Estimates for ideal, clean interfaces

ML-estimated r2SCAN+rVV10 gives a film of FeNi(100) (P4/mmm) on Ag(111) (Fm-3m) a W<sub>sep</sub> of 3.04 J/m².

ML-estimated r2SCAN+rVV10 predicts that P63/mmc Zr(0001) on Pm-3m PrB6(111) has a W<sub>sep</sub> of 3.31 J/m².

ML-estimated r2SCAN+rVV10 gives a film of Ag<sub>2</sub>F(10-10) (P-3m1) on CoCr<sub>2</sub>O<sub>4</sub>(100) (Fd-3m) (remark: this method failed a lab check: work of separation) a W<sub>sep</sub> of 1.95 J/m².

ML-estimated r2SCAN+rVV10 predicts that a film of NbGe<sub>2</sub>(0001) (P6<sub>2</sub>22) on V<sub>2</sub>B<sub>3</sub>(010) (Cmcm) has a W<sub>sep</sub> of 4.31 J/m².

ML-estimated r2SCAN+rVV10 predicts that a film of Ti<sub>3</sub>Al(0001) (P6<sub>3</sub>/mmc) on Ag<sub>3</sub>Sn(001) (Pmmn) has a W<sub>sep</sub> of 2.92 J/m².

ML-estimated r2SCAN+rVV10 gives a film of NiAs(10-11) (P6<sub>3</sub>/mmc) on Rh<sub>2</sub>P(111) (Fm-3m) a W<sub>sep</sub> of 2.64 J/m².

ML-estimated r2SCAN+rVV10 predicts that the CaMoO<sub>4</sub>(001)/Ir(111) interface (remark: this method failed a lab check: a work of adhesion's change between two substrates) has a W<sub>sep</sub> of 0.85 J/m².

ML-estimated r2SCAN+rVV10 gives P-6m2 WC(10-10) on C2/m As2Te3(201) (remark: this method failed a lab check: work of separation) a W<sub>sep</sub> of 0.73 J/m².